Neural-network predictions for materials that may not exist (not simulated directly):

| Compound | Space group | System | Theory | Remark | Result |
|---|---|---|---|---|---|
| Re4MnC3 | P-6m2 | - | ML-r2SCAN | - | predicted band-gap energy 0.00 eV |
| tetragonal CdZnBeMgSi$_4$As$_8$ | #82 | vacancy on the Cd sublattice ($\mathrm{V_{Cd}}$) | ML-r²SCAN with HSE06 band edges | further charges may be stable | (0/-1) acceptor level above the valence band 0.25 eV |
| LaSiBO5 | P31 | Ta on O's site | ML-HSE06 | further charges may be stable | (0/-1) acceptor level above the valence band 4.58 eV |
| β-(Al$_{0.625}$Ga$_{0.375}$)$_2$O$_3$/β-Al$_{0.75}$In$_{0.5}$Ga$_{0.75}$O$_3$ heterojunction, pseudomorphic on β-Al$_{0.25}$In$_{0.25}$Ga$_{1.5}$O$_3$(010) | - | - | an ML model of a dielectric-dependent hybrid + spin-orbit coupling | this method failed a lab check | valence band offset ΔE$_v$ (positive if lower in β-Al$_{0.75}$In$_{0.5}$Ga$_{0.75}$O$_3$) -0.08 eV |
| tetragonal scandium vanadate (ScVO$_4$) | #88 | Cl on the O site ($\mathrm{Cl_{O}}$) | ML-HSE06 | further charges may be stable | (+1/0) donor level above the valence band 2.33 eV |
| trigonal Ba$_8$P$_5$Cl | #157 | - | ML-r²SCAN+rVV10 | - | effective mass of electrons 0.64 m_e |
| rhombohedral yttrium tin germanide (Y$_3$SnGe) | #148 | (0001) surface plane | ML-RPBE | - | E$_{ad}$ of H using RPBE -0.76 eV |
| orthorhombic hafnium nitride (Hf$_8$N$_5$) | #51 | - | ML-PBEsol | - | formation enthalpy -1.47 eV per atom |
| monoclinic tungsten selenide (W$_2$Se) | #12 | single W ↔ Se site swap, charge: 0 | ML-r2SCAN | - | total energy change on exchanging the positions of two nearby atoms 3.69 eV |
| monoclinic calcium plutonium magnesium oxide (Ca$_4$Pu$_9$Mg$_2$O$_{24}$) | #12 | - | ML-HSE06 | - | predicted band-gap energy 2.33 eV |
| tetragonal NaGeBO$_4$ | #82 | - | ML-HSE06 | - | ε$_{inf}$ 2.63 |
| monoclinic InAlP$_2$O$_8$ | #5 | - | ML-r2SCAN | - | low-frequency dielectric constant 5.12 |
| cubic iron (110)/cubic carbon (110) interface, coincidence cell 4 | - | - | ML-r²SCAN+rVV10 with HSE06 band edges | this method failed a lab check | Schottky barrier height for electrons 4.25 eV |
| Sb$_3$Ta gate electrode on a-HfO$_2$, with 2 interfacial O atoms per nm² | - | - | ML-r2SCAN | a learned potential made the glass; this method failed a lab check | Φ$_m$,eff 4.73 eV |
| hexagonal thorium tantalum sulfide (ThTa$_4$S$_8$) | #194 | (20$\bar{2}$1) surface plane, from the bulk band edges | ML-HSE06 | - | ionization potential 4.67 eV |
| Ti3N4 | R-3m | - | ML-r2SCAN | - | shear modulus G 102 GPa |
| K3Ca2NpN6 | C2/m | - | ML-r2SCAN | - | predicted band-gap energy 0.76 eV |
| orthorhombic neodymium lutetium scandium oxide (NdLuSc$_2$O$_6$) | #64 | - | ML-HSE06 | 4f levels left out | predicted band-gap energy 5.45 eV |
| tetragonal CoIr$_5$Ga$_4$ intermetallic | #123 | - | ML-r2SCAN | - | predicted band-gap energy 0.00 eV |
| SrSi3 on amorphous HfO2 | - | - | ML-r2SCAN | a learned potential made the glass | unrelaxed W$_{ad}$ 1.82 J m⁻² |
| Ir(111) on Sr2TiO4(001) (K2NiF4 structure) | - | - | ML-r²SCAN+rVV10 with HSE06 band edges | - | Schottky barrier height for electrons 1.28 eV |
| a-Sc$_{0.78}$Ti$_{0.22}$O$_x$ | - | - | ML-r²SCAN+rVV10 | a learned potential made the glass | Young modulus 137 GPa |
| rhombohedral cobalt aluminum vanadium oxide (CoAl$_2$VO$_6$) | #146 | - | ML-r2SCAN | - | formation enthalpy -2.65 eV per atom |
| hexagonal Zr$_2$Ta$_6$AsAu$_5$ | #189 | - | ML-HSE06 | - | predicted band-gap energy 0.00 eV |